Estimated by a model fitted to DFT

- zinc-blende BN, diffusion of interstitial Pt, 2+ charge state: ML-HSE migration barrier 2.47 eV
- polar orthorhombic HfO2 (Pca2_1), Mo_Hf–Cu_Hf complex: ML-predicted HSE binding energy for Cu_Hf^+ + Mo_Hf^2+ ⇌ (Cu_Hf–Mo_Hf)^3+ (positive if bound) 0.09 eV
- AlN, Ta_Al–B_Al complex: surrogate HSE binding energy for B_Al^0 + Ta_Al^2+ ⇌ (B_Al–Ta_Al)^2+ (positive if bound) 0.28 eV
- bixbyite Sc2O3, vacancy-assisted diffusion of substitutional Fe on Sc sites, 3- charge state: estimated HSE migration barrier 2.32 eV
- beta-Ga2O3 (C2/m), H_i–Na_Ga complex: ML-estimated HSE (remark: shallow levels aren't counted) (2+/+) thermodynamic transition level above the valence band edge 0.3 eV
- GaAs, V_Ga–Na_Ga complex: ML-HSE binding energy for Na_Ga^2- + V_Ga^2- ⇌ (Na_Ga–V_Ga)^4- (positive if bound) -0.55 eV
- monoclinic ZrO2 (P2_1/c), N_i–Cr_i complex: ML-predicted HSE binding energy for Cr_i^2+ + N_i^2+ ⇌ (Cr_i–N_i)^4+ (positive if bound) -0.21 eV
- hexagonal La2O3 (P-3m1), Te_O–Ba_La complex: estimated HSE (remark: shallow levels aren't counted) (7+/5+) thermodynamic transition level above the valence band edge 0.45 eV
- HfSiO4 (I41/amd), C migration by the interstitial mechanism, zircon-type, charge 0: ML-predicted HSE migration barrier 1.71 eV
- corundum Al2O3, diffusion of interstitial He, 2+ charge state: surrogate HSE migration barrier 2.75 eV
- cubic In2O3, Sn_In–Si_O complex: ML-estimated HSE binding energy for neutral defects (positive if bound) 1.11 eV
- rhombohedral TaLiO3, diffusion of interstitial Au, 1+ charge state: estimated HSE migration barrier 1.45 eV
- 3C-SiC, vacancy-assisted diffusion of substitutional Mn on Si sites, 2- charge state: estimated HSE migration barrier 3.81 eV
- YOF (R-3m), Be migration by the interstitial mechanism, rhombohedral, charge +2: ML-estimated r²SCAN migration barrier 1.19 eV
- GaSb, vacancy-assisted diffusion of substitutional Ti on Ga sites, 1- charge state: ML-estimated r²SCAN migration barrier 1.68 eV
- CdTe, diffusion of interstitial Sn, 4+ charge state: estimated r²SCAN migration barrier 1.3 eV
- CaF2 (Fm-3m), V_F–Mn_Ca complex: ML-predicted HSE (remark: shallow levels aren't counted) (2+/+) thermodynamic transition level above the valence band edge 2.84 eV
- InP, La_In–Cd_In complex: ML-HSE binding energy for Cd_In^- + La_In^0 + h⁺ ⇌ (Cd_In–La_In)^0 (positive if bound) 0.14 eV
- rutile TiO2, vacancy-assisted diffusion of substitutional P on O sites, 1+ charge state: surrogate r²SCAN migration barrier 1.69 eV
- ZrHfO4 (Pc), Sc_Hf–O_Hf complex, chemically ordered alloy: surrogate HSE (remark: shallow levels aren't counted) (+/0) thermodynamic transition level above the valence band edge 1.3 eV
- rutile SnO2 (P42/mnm), Ga on Sn's site next to Mg on Sn's site: estimated HSE (remark: shallow levels aren't counted) (−/2−) thermodynamic transition level above the valence band edge 1.56 eV
- cubic Y2O3 (Ia-3), Li on Y's site next to interstitial Cu: estimated HSE binding energy for neutral defects (positive if bound) 6.95 eV
- sinoite (Si2N2O), Te_N–P_Si complex: surrogate HSE (remark: shallow levels aren't counted) (0/2−) thermodynamic transition level above the valence band edge 5.16 eV
- GaN, Na_Ga–C_Ga complex: ML-HSE binding energy for C_Ga^+ + Na_Ga^- ⇌ (C_Ga–Na_Ga)^0 (positive if bound) 1.86 eV
- MgO, C_i–Sr_Mg complex: surrogate HSE binding energy for neutral defects (positive if bound) 0.37 eV
- tetragonal SnO, diffusion of interstitial Ge, 2- charge state: ML-HSE migration barrier 0.98 eV
- quartz (SiO2) (P3_221), complex of the vanadium interstitial and the vanadium interstitial: surrogate HSE binding energy for neutral defects (positive if bound) 1.7 eV
- garnet Al5Y3O12, diffusion of interstitial Ru, neutral charge state: estimated HSE migration barrier 0.94 eV
- Si, Li_i–Te_Si complex: surrogate HSE binding energy for Te_Si^2+ + Li_i^+ ⇌ (Te_Si–Li_i)^3+ (positive if bound) -0.74 eV
- diamond (C), H_i–Te_C complex: ML-predicted HSE binding energy for Te_C^0 + H_i^0 ⇌ (Te_C–H_i)^0 (positive if bound) 1.81 eV
- zircon-type ZrSiO4, diffusion of interstitial S, 2+ charge state: surrogate r²SCAN migration barrier 1.33 eV
- ZnSe, diffusion of interstitial Ga, 1+ charge state: ML-estimated HSE migration barrier 0.89 eV